Estimates for ideal, clean interfaces

Compound  Method  Remark  Work of separation W_sep [J/m^2]
FeNi₃ (110)/hexagonal CdSe (11-20) interface  surrogate r²SCAN+rVV10  this method failed a lab check: work of separation  1.7
LaCuO₃ (11-20)/Pt₃Si (10-1) interface  surrogate r²SCAN+rVV10  -  2.6
P6/mmm TaB2(10-12) on F-43m CuI(100)  surrogate r²SCAN+rVV10  this method failed a lab check: work of separation  1.5
SrTl (100)/LaMg₂ (100) interface  surrogate r²SCAN+rVV10  -  1.9
Ni₃C (11-23)/Be (10-10) interface  surrogate r²SCAN+rVV10  -  4.2
HfMo₂ (111)/CdTe (100) interface  surrogate r²SCAN+rVV10  this method failed a lab check: work of separation  2.7
HfB₂ (11-20)/B₆O (01-12) interface  surrogate r²SCAN+rVV10  this method failed a lab check: work of separation  4.1
P63/mcm Y5Ge3(0001) on P63/mmc Ti2AlC(0001)  surrogate r²SCAN+rVV10  -  3.3
ErAs (100)/TaNi₂ (001) interface  surrogate r²SCAN+rVV10  -  2.5
Co₂Si (001)/LaGa₂ (0001) interface  surrogate r²SCAN+rVV10  -  3.2
Lu (0001)/Sr₂NI (0001) interface  surrogate r²SCAN+rVV10  this method failed a lab check: work of separation  0.6
Ti₂O (10-10)/Zr₅Te₄ (110) interface  surrogate r²SCAN+rVV10  -  2.5
Na (111)/BeSe (110) interface  surrogate r²SCAN+rVV10  this method failed a lab check: work of separation  0.6
La (001) in contact with GaPO₄ (01−12)  surrogate r²SCAN+rVV10  this method failed a lab check: a work of adhesion's change between two substrates  2.2
P4132 Ta3Al2C(100) on P63/m Nb3Te4(10-10)  surrogate r²SCAN+rVV10  -  2.2
P63/mmc Ta4AlC3(0001) on I4/mmm WSi2(001)  surrogate r²SCAN+rVV10  -  4.5